Learned estimates of DFT results for possibly hypothetical materials (not simulated directly).

With ML-DFT-HSE06, we obtain for Sr2TiSnO6 [#2] an electronic polarisability of 15.6 Å³ per formula unit.
With ML-DFT-HSE06, we obtain for AlGe3N5 [P1] an electronic polarisability of 14.5 Å³ per formula unit.
Calculations on MgIn2TeSe3 [#1] with ML-DFT-HSE06 yield an electronic polarisability of 31.6 Å³ per formula unit.
Calculations on Rb2LiAsO4 [#36] with ML-DFT-r2SCAN yield an electronic polarisability of 10.9 Å³ per formula unit.
With ML-DFT-HSE06, we obtain for SrYAgTe2Se [#15] an electronic polarisability of 28.4 Å³ per formula unit.
With ML-r2SCAN+U and HSE06, we obtain for Be9WN2O9 [C2/c] an electronic polarisability of 18.5 Å³ per formula unit.
With ML-DFT-HSE06, we obtain for Ba8Pd8Se7S [#12] an electronic polarisability of 85 Å³ per formula unit.
With ML-DFT-HSE06, we obtain for Tm2Ni2O5 [#123] an electronic polarisability of 13.2 Å³ per formula unit.
Calculations on Sr4Sb2O [#139] with ML-DFT-r2SCAN yield an electronic polarisability of 34.0 Å³ per formula unit.
Calculations on Ba3Tc2S2O6 [#2] with ML-r2SCAN+U and HSE06 yield an electronic polarisability of 32.9 Å³ per formula unit.
Calculations on Li8OsO6 [#148] with ML-DFT-HSE06 yield an electronic polarisability of 13.5 Å³ per formula unit.
Calculations on Fr2AgSbAuCl7 [#21] with ML-r2SCAN and r2SCAN+rVV10 yield an electronic polarisability of 44.9 Å³ per formula unit.
With ML-DFT-HSE06, we obtain for PbAcO(AsO4) [P-1] an electronic polarisability of 15.0 Å³ per formula unit.
With ML-DFT-HSE06, we obtain for GeGa2Se4 [#126] an electronic polarisability of 29.5 Å³ per formula unit.
Calculations on P24H20BRb [#121] with ML-r2SCAN and r2SCAN+rVV10 yield an electronic polarisability of 85 Å³ per formula unit.
With ML-DFT-HSE06, we obtain for Cs2MnSbBr6 [#1] an electronic polarisability of 43.7 Å³ per formula unit.
With ML-DFT-HSE06, we obtain for Cu3VO3S [#160] an electronic polarisability of 17.4 Å³ per formula unit.
Calculations on Na2SnSO6 [#14] with ML-DFT-HSE06 yield an electronic polarisability of 10.4 Å³ per formula unit.
With ML-DFT-HSE06, we obtain for CdSc2S4 thiospinel an electronic polarisability of 23.4 Å³ per formula unit.
With ML-DFT-HSE06, we obtain for Rb2PuF6 [#63] an electronic polarisability of 10.7 Å³ per formula unit.
Calculations on BaPbSO [#12] with ML-DFT-HSE06 yield an electronic polarisability of 14.7 Å³ per formula unit.
With ML-DFT-HSE06, we obtain for BaIrPaO6 [R3] an electronic polarisability of 19.6 Å³ per formula unit.
Calculations on Mg4Sb2O9 [P-3c1] with ML-DFT-HSE06 yield an electronic polarisability of 16.7 Å³ per formula unit.
With ML-DFT-r2SCAN, we obtain for In2YF9 [#150] an electronic polarisability of 12.6 Å³ per formula unit.
Calculations on YZrSb2O7 [Cm] with ML-DFT-r2SCAN yield an electronic polarisability of 21.1 Å³ per formula unit.
Calculations on Li2CeCl6 [#136] with ML-DFT-HSE06 yield an electronic polarisability of 21.6 Å³ per formula unit.
With ML-r2SCAN and r2SCAN+rVV10, we obtain for Ag3NbTe2At2 [#35] an electronic polarisability of 42.6 Å³ per formula unit.
With ML-DFT-HSE06, we obtain for BaLa4ZnH2O8 [#31] an electronic polarisability of 28.3 Å³ per formula unit.
With ML-DFT-HSE06, we obtain for AlGeSn3 [#62] an electronic polarisability of 25.8 Å³ per formula unit.
Calculations on ZnAl2As4 [#111] with ML-r2SCAN and r2SCAN+rVV10 yield an electronic polarisability of 27.3 Å³ per formula unit.
Calculations on LuNiBr [F-43m] with ML-DFT-HSE06 yield an electronic polarisability of 13.3 Å³ per formula unit.
Calculations on Sr2MgSi2Se7 [#113] with ML-DFT-HSE06 yield an electronic polarisability of 44.1 Å³ per formula unit.